ML-hybrid DFT (HSE06) gives Ni2SiTe4 [P21/m] a predicted electronic band gap of 0.00 eV.